Machine-learning estimates, not calculations

rutile TiO₂ [P4₂/mnm], O monovacancy neighboring a C-on-Ti substitution (V_O–C_Ti) by ML-estimated HSE06 (remark: shallow levels aren't counted) → (2+/0) CTL above the VBM 3.07 eV
α-SnO [P4/nmm], In-on-Sn substitution neighboring an As-on-O substitution (In_Sn–As_O) by estimated HSE06 (remark: shallow levels aren't counted) → (-/2-) CTL above the VBM 0.48 eV
θ-Al₂O₃ [C2/m], C interstitial defect neighboring a Mg-on-Al substitution (Cᵢ–Mg_Al) by ML-HSE06 → E_bind for (Mg_Al–Cᵢ) (q = +2) from Mg_Al (q = -1) + Cᵢ (q = +3) (energy released on pairing) 2.18 eV
monoclinic HfO₂, N interstitial defect neighboring an I-on-O substitution (Nᵢ–I_O) by surrogate HSE06 → E_bind for E_F at midgap (energy released on pairing) 0.65 eV
cubic In₂O₃, N interstitial defect neighboring a F interstitial defect (Nᵢ–Fᵢ) by ML-predicted HSE06 (remark: shallow levels aren't counted) → (2+/+) CTL below the CBM 1.79 eV
GeO2 [P3121], C migration by the interstitial mechanism, α-quartz, charge +4 by ML-estimated r2SCAN → migration barrier 1.31 eV
ordered crystalline InGaZnO₄ [P2/m], interstitial Ta diffusion, 2+ charge state by ML-predicted r2SCAN → migration barrier 1.05 eV
4H-SiC, K interstitial defect neighboring a B-on-C substitution (Kᵢ–B_C) by ML-estimated HSE06 (remark: shallow levels aren't counted) → (+/0) CTL above the VBM 0.26 eV
Y2O3 [Ia-3], Co migration by the interstitial mechanism, bixbyite, charge +3 by ML-predicted HSE06 → migration barrier 1.71 eV
ordered Hf₀.₅Zr₀.₅O₂ [Pc], H interstitial defect neighboring a Mg-on-Zr substitution (Hᵢ–Mg_Zr), alloy with ordered site occupancy by surrogate HSE06 → E_bind for neutral pair from neutral constituents (energy released on pairing) 4.73 eV
zinc blende GaSb [F4̄3m], interstitial Co diffusion, 2+ charge state by estimated r2SCAN → migration barrier 0.43 eV
zinc blende CdTe, N interstitial defect neighboring a K interstitial defect (Nᵢ–Kᵢ) by surrogate HSE06 → E_bind for (Kᵢ–Nᵢ) (q = +1) from Kᵢ (q = +1) + Nᵢ (q = 0) (energy released on pairing) 0.3 eV
diamond cubic Si, Ni interstitial defect neighboring a Mn interstitial defect (Niᵢ–Mnᵢ) by ML-estimated HSE06 (remark: shallow levels aren't counted) → (2+/+) CTL above the VBM 0.3 eV
zinc blende GaP, N-on-P substitution neighboring a C-on-Ga substitution (N_P–C_Ga) by ML-predicted HSE06 (remark: shallow levels aren't counted) → (0/-) CTL above the VBM 1.44 eV
B4 ZnO, Cu interstitial defect neighboring a Cl interstitial defect (Cuᵢ–Clᵢ) by ML-predicted HSE06 → E_bind for (Clᵢ–Cuᵢ) (q = +2) from Clᵢ (q = +1) + Cuᵢ (q = +1) (energy released on pairing) -0.23 eV
m-ZrO₂, Li interstitial defect neighboring a Fe-on-Zr substitution (Liᵢ–Fe_Zr) by estimated HSE06 (remark: shallow levels aren't counted) → (0/-) CTL below the CBM 2.23 eV
bcc Mo [Im3̄m], vacancy-assisted diffusion of substitutional O on Mo sites by ML-estimated r2SCAN → migration barrier 1.27 eV
alpha-quartz SiO₂ [P3₂21], N-on-O substitution neighboring a Ga-on-O substitution (N_O–Ga_O) by ML-predicted HSE06 → E_bind for neutral pair from neutral constituents (energy released on pairing) 2.82 eV
cubic GaAs, Mn interstitial defect neighboring an O-on-As substitution (Mnᵢ–O_As) by ML-estimated HSE06 → E_bind for (O_As–Mnᵢ) (q = +1) from O_As (q = +1) + Mnᵢ (q = 0) (energy released on pairing) 0.89 eV
monoclinic Ga₂O₃, Ni interstitial defect neighboring a Be-on-Ga substitution (Niᵢ–Be_Ga) by surrogate HSE06 → E_bind for neutral pair from neutral constituents (energy released on pairing) 3.22 eV
rock salt MgO [Fm3̄m], interstitial Cl diffusion, 1+ charge state by estimated HSE06 → migration barrier 1.74 eV
h-BN, Si-on-N substitution neighboring a Br-on-N substitution (Si_N–Br_N) by ML-estimated HSE06 (remark: shallow levels aren't counted) → (3+/2+) CTL above the VBM 0.92 eV
A-type La₂O₃, O monovacancy neighboring a Cd-on-La substitution (V_O–Cd_La) by estimated HSE06 → E_bind for neutral pair from neutral constituents (energy released on pairing) 3.93 eV
2H-MoS₂ [P6₃/mmc], Co interstitial defect neighboring a Cl interstitial defect (Coᵢ–Clᵢ) by ML-predicted HSE06 (remark: shallow levels aren't counted) → (+/0) CTL above the VBM 0.72 eV